# Approximate values from a learned model for known or invented materials (not simulated directly)

V3GeAs2 [Pnma]
functional: ML-r2SCAN
estimated energy gap: 0.0 eV

BiGaSe3 [R3m], N_{Se} center
functional: ML-HSE06
remark: further charges may be stable
(0/−1) thermodynamic transition level above the valence band edge: 0.0 eV

CaSnSb2 [I4/mcm]
functional: ML-HSE06
estimated energy gap: 0.0 eV

ML WSe2 on a CoSi2(110) electrode
functional: ML-r2SCAN+rVV10
unrelaxed work of adhesion: 0.5 J/m^2

Lu3InC [P6_3/mmc], (10-11) facet
functional: ML-r2SCAN
electron work function: 3.3 eV

Au(001) on LaInO3(100) (orthorhombic perovskite structure)
functional: ML-r2SCAN+rVV10 with HSE06 band edges
Schottky barrier to the conduction band: 2.0 eV

TiTa2CN2 [R-3m]
functional: ML-r2SCAN
E_form: -1.3 eV atom⁻¹

amorphous HfZrO4 on 4H-SiC
functional: ML-r2SCAN with hybrid band edges
remark: a learned potential made the glass; this method failed a lab check
ΔEc (HfZrO4 relative to 4H-SiC): 0.6 eV